Surrogate-model predictions

α-Al$_2$O$_3$, titanium incorporated on the aluminum sublattice complexed with beryllium incorporated on the aluminum sublattice by ML-HSE06 (remark: shallow levels aren't counted) → transition level ε(+/0) measured down from the CBM 7.42 eV
hafnon (HfSiO$_4$), native silicon interstitial complexed with bromine incorporated on the oxygen sublattice by estimated HSE06 (remark: shallow levels aren't counted) → transition level ε(−/3−) measured down from the CBM 0.71 eV